These calculated values have been blurred a little, so none is exact.

Estimated segregation energy (from the interior of Si0.5Ge0.5) for interfacial F_i in Si$_{0.5}$Ge$_{0.5}$/Si(001) (sheet concentration of 1.69×10¹⁴ atoms/cm²) (remark: the alloy is an ordered stand-in) (approximate r2SCAN): 0.02 eV.
For the binding energy (positive if they attract) (Lu_Hf(-1) + Si_Hf(-1) → Lu_Hf–Si_Hf(-2)) of the Lu$_\text{Hf}$-Si$_\text{Hf}$ associate in m-hafnia (remark: some electrons of Lu_Hf–Si_Hf(-2) may be the host's own), approximate HSE06 yields -0.22 eV.
The approximate HSE06 number for the binding energy (positive if they attract) (between neutral defects) of the C$_\text{O}$-Cu$_\text{i}$ associate in α-quartz silica (P3$_2$21, trigonal) is about 3.88 eV.
In approximate r2SCAN+rVV10 with HSE06 band edges, the hole barrier from the lower sheet into the upper associated with PtS2 on ZrS2 (remark: this method failed a lab check: barrier for holes) is 0.02 eV.
Approximate HSE06 puts the metastable transition level below conduction band (0/-1) for a vacancy of Ti next to interstitial H in rutile TiO2 (P42/mnm) (remark: sensitive to the host's soft mode; the host may rearrange around v_Ti–H_i(0)) at 2.2 eV.
